Surrogate-model predictions

ML-r²SCAN+rVV10 run on R-3c Ni3C(10-14) on I4/mcm TiSb2(101) finished: work of separation (WoS) = 3.38 J m-2
ML-r²SCAN+rVV10 run on Immm Ti3B4(001) on P-31m Ta2N(10-10) finished: work of separation (WoS) = 3.49 J m-2